# ML estimates (not calculations)

We ran ML-DD-r2SCANH with spin-orbit coupling on yttrium diselenide (YSe2) (Pnnm, No. 58) and found that its predicted Eg is 1.26 eV. We ran ML-HSE06 on Cd4As2O (I4mm, No. 107) and found that its predicted Eg is 0.04 eV. When AgGa11O12F12 (C2) is calculated with ML-HSE06, the predicted Eg is 2.17 eV. We ran ML-HSE06 on Ag3BiRu2(SeO4)6 (P-1, No. 2) and found that its predicted Eg is 2.08 eV.